Estimated by a model fitted to DFT

rhombohedral RbLuSe2(0001) deposited on cubic PbS(111) by ML-predicted r2SCAN+rVV10 => work of separation 0.96 J/m²
Fm-3m Ni(110) on P-3m1 Co2AlSi2(0001) by ML-predicted r2SCAN+rVV10 => work of separation 4.79 J/m²
hexagonal ThNi2(0001) deposited on cubic CaO(100) by ML-predicted r2SCAN+rVV10 (remark: this method failed a lab check: work of separation) => work of separation 1.14 J/m²
trigonal SiTe2(10-10) deposited on cubic PdGa(110) by ML-predicted r2SCAN+rVV10 => work of separation 1.38 J/m²
I-42d AgGaSe2(110) on P21/c As2S3(010) by ML-predicted r2SCAN+rVV10 => work of separation 0.27 J/m²
tetragonal ThCl4(001) deposited on tetragonal PbClF(001) by ML-predicted r2SCAN+rVV10 => work of separation 0.25 J/m²
cubic CuAu3(110) deposited on orthorhombic FeSe2(101) by ML-predicted r2SCAN+rVV10 (remark: this method failed a lab check: work of separation) => work of separation 1.45 J/m²
cubic RuGe(110) deposited on cubic GaP(110) by ML-predicted r2SCAN+rVV10 => work of separation 1.59 J/m²
cubic Yb(100) deposited on cubic ZrRh3(110) by ML-predicted r2SCAN+rVV10 => work of separation 3.35 J/m²
hexagonal Pt2B(0001) deposited on orthorhombic BaAg2(121) by ML-predicted r2SCAN+rVV10 => work of separation 2.39 J/m²
tetragonal NbAs(101) deposited on cubic Fe3Si(111) by ML-predicted r2SCAN+rVV10 => work of separation 3.62 J/m²
cubic Si(100) deposited on cubic KMgH3(100) by ML-predicted r2SCAN+rVV10 => work of separation 1.28 J/m²
orthorhombic PtGe(001) deposited on cubic C(111) by ML-predicted r2SCAN+rVV10 (remark: this method failed a lab check: work of separation) => work of separation 3.36 J/m²
I4/mcm Ta5Ge3(110) on Fm-3m HfO2(110) by ML-predicted r2SCAN+rVV10 (remark: this method failed a lab check: work of separation) => work of separation 2.68 J/m²
cubic MgCu2(111) deposited on cubic CdS(100) by ML-predicted r2SCAN+rVV10 (remark: this method failed a lab check: work of separation) => work of separation 1.96 J/m²
hexagonal Mg(0001) deposited on cubic Pt(110) by ML-predicted r2SCAN+rVV10 => work of separation 4.28 J/m²
orthorhombic Cr3C(001) deposited on orthorhombic ScAlN2(110) [wurtzite (10-10)] by ML-predicted r2SCAN+rVV10 (remark: this method failed a lab check: work of separation) => work of separation 3.72 J/m²
cubic NdSb(100) deposited on hexagonal Co(0001) by ML-predicted r2SCAN+rVV10 => work of separation 2.27 J/m²
film of CuPd(110) on ζ-Fe2N-type Mo2C(110) by ML-predicted r2SCAN+rVV10 (remark: this method has passed no lab check, and failed one on pairs that react) => work of separation 3.76 J/m²
cubic ErMg(111) deposited on tetragonal CuAu(110) by ML-predicted r2SCAN+rVV10 => work of separation 3.09 J/m²
cubic Ta(111) deposited on cubic CaS(100) by ML-predicted r2SCAN+rVV10 (remark: this method failed a lab check: work of separation) => work of separation 1.63 J/m²
monoclinic MoO2(10-1) deposited on trigonal GaPO4(10-10) by ML-predicted r2SCAN+rVV10 (remark: this method failed a lab check: work of separation) => work of separation 1.15 J/m²
tetragonal Hf2Si(001) deposited on orthorhombic SrZnO2(101) by ML-predicted r2SCAN+rVV10 (remark: this method failed a lab check: work of separation) => work of separation 2.42 J/m²
W(110) [Im-3m] deposited on cubic CoO(100) by ML-predicted r2SCAN+rVV10 (remark: this method failed a lab check: work of separation) => work of separation 1.44 J/m²